Q: What does ML-r2SCAN+rVV10 with HSE06 band edges give for CuPd (110) bonded to MgF2 (100) (rutile type)?
A: The electron Schottky barrier is 2.96 eV.